Estimates for ideal, clean interfaces

{"compound": "TiSi2(010) [Fddd]/TiSb2(112) junction", "method": "ML-r²SCAN+rVV10", "work of separation [J/m²]": 2.03}
{"compound": "P4/mmm TiAl(001) on Cmcm YGe3(010)", "method": "ML-r²SCAN+rVV10", "work of separation [J/m²]": 5.39}
{"compound": "Fd-3m ZrW2(110) on I4/mmm TiGa3(001)", "method": "ML-r²SCAN+rVV10", "work of separation [J/m²]": 4.02}
{"compound": "Fe2B(001)/CaCN2(01-12) junction", "method": "ML-r²SCAN+rVV10", "remark": "this method failed a lab check: work of separation", "work of separation [J/m²]": 0.93}
{"compound": "BaHBr(001)/MgSb2O6(100) junction", "method": "ML-r²SCAN+rVV10", "work of separation [J/m²]": 0.75}
{"compound": "HfC(100)/KNdTe2(10-14) junction", "method": "ML-r²SCAN+rVV10", "remark": "this method failed a lab check: work of separation", "work of separation [J/m²]": 0.68}
{"compound": "Pnma Mg2SiO4(100) on Fm-3m PbTe(100)", "method": "ML-r²SCAN+rVV10", "work of separation [J/m²]": 0.62}
{"compound": "Mo2GaC(10-10)/Sn(101) junction", "method": "ML-r²SCAN+rVV10", "work of separation [J/m²]": 1.57}